Surrogate-model predictions

ML-predicted r2SCAN+rVV10 predicts that NdCd(100) [Pm3̄m] on a Zr₃Te(110) [I4̄] substrate has a work of separation of 2.8 J/m².
ML-predicted r2SCAN+rVV10 predicts that the TaN-terminated Ta₂N(101̄1) (ε-Fe2N structure)–Ca(111) interface (remark: this method has passed no lab check, and failed one on pairs that react) has a work of separation of 2.1 J/m².
ML-predicted r2SCAN+rVV10 predicts that V₆Si₅(110) [Ibam] on a TaO₂(100) [P4₂/mnm] substrate has a work of separation of 2.1 J/m².
ML-predicted r2SCAN+rVV10 predicts that Ti₃Se₄(101̄0) [P6₃/m] on an AlGaN₂(100) [Pmc2₁] [wurtzite (11-20)] substrate (remark: this method failed a lab check: work of separation) has a work of separation of 1.2 J/m².
ML-predicted r2SCAN+rVV10 predicts that Zr₂Si(101) [I4/mcm] on an AgGaSe₂(110) [I4̄2d] substrate (remark: this method failed a lab check: work of separation) has a work of separation of 2.1 J/m².
ML-predicted r2SCAN+rVV10 gives LiPb(101̄1) [R3̄m] on a SrSiO₃(111̄) [C2/c] substrate (remark: this method failed a lab check: work of separation) a work of separation of 0.9 J/m².
ML-predicted r2SCAN+rVV10 gives PtSe₂(0001) [P3̄m1] on a CuCrO₂(11̄02) [R3̄m] substrate (remark: this method failed a lab check: work of separation) a work of separation of 0.5 J/m².
ML-predicted r2SCAN+rVV10 predicts that Mo₅Si₃(110) [I4/mcm] on a Co₂Si(001) [Pnma] substrate has a work of separation of 4.4 J/m².